* NaNb0.5Sb0.5O3/La0.5Y0.5Al0.75Sc0.25O3 interface grown on BaSn0.75Ge0.25O3(001): an ML model of a dielectric-dependent hybrid + spin-orbit coupling (remark: this method failed a lab check) valence band discontinuity ΔEv (positive if higher in the first layer) -0.13 eV
* AgAlP2S6 (space group P-31c): ML-HSE06 estimated E_gap 3.04 eV